Machine-learning estimates, not calculations

Within surrogate r2SCAN+rVV10, CoSn2(110) with a W2C(010) overlayer is found to have a separation work of 3.21 J/m2.
Ce(111) on Ga2O3(010) (β-gallia structure) was studied in surrogate r2SCAN+rVV10 (remark: this method failed a lab check: a work of adhesion's change between two substrates), where its ideal work of separation (W_sep) equals 3.19 J/m2.
BaAg5(11-21) with a Ti3Se4(10-10) overlayer was studied in surrogate r2SCAN+rVV10, where its separation work equals 1.14 J/m2.
Co2B(101) with a LuMg(100) overlayer was studied in surrogate r2SCAN+rVV10, where its separation work equals 3.79 J/m2.
Within surrogate r2SCAN+rVV10, Ni2In3(0001) with a Ti2O(0001) overlayer is found to have a separation work of 3.17 J/m2.
KCl(100) with a Mo2N(001) overlayer was studied in surrogate r2SCAN+rVV10 (remark: this method failed a lab check: work of separation), where its separation work equals 0.62 J/m2.
Within surrogate r2SCAN+rVV10, GaF3(01-12) with a CuCl(110) overlayer is found to have a separation work of 0.49 J/m2.
WN(10-10) with a MoSi2(001) overlayer was studied in surrogate r2SCAN+rVV10, where its separation work equals 1.87 J/m2.